Estimates, from a fitted model

# ML-estimated lattice constant c [ångströms]
Mn3Ca4Si3O15 (P6_3/m): 6.74
ScSr3N3 (P6_3/mmc): 9.47
Pd5FAs (P4/mmm): 6.57
Rb2PdI2Cl4 (I4/mmm): 9.29
AuMg2Pt2 (P4/mbm): 5.50
AgCsSe (P6_3/mmc): 8.50
silver arsenide (Ag3As) (P6_3/mmc): 6.46
Ge2Au (I4/mcm): 8.56
AgCdTlS2 (I4/mmm): 15.37
NbDyGe (P4/nmm): 9.68
Pd3Tl4I10 (I-42d): 10.48
ScAlZn0.95Mn0.05O4 (R-3m): 26.23
Zr0.05Ti3.95N2.48 (R-3m): 17.03
ZnNa6S4 (P6_3mc): 7.47
Lu0.91Sc0.09Al3 (I4/mmm): 12.06
Cu2ReP2 (P-3m1): 5.71